Machine-learning estimates for possibly hypothetical materials:

Calculations on Cs₂Zr₂Ag₂Se₄SO (P1̄) with ML-r²SCAN yield a static k value of 14.
With ML-DD-RSH-CAM, we obtain for S on the Cu site in Cu₂MgTiS₄ (P4̄2m) (remark: further charges may be stable) a (0/+) CTL above the VBM of 0.8 eV.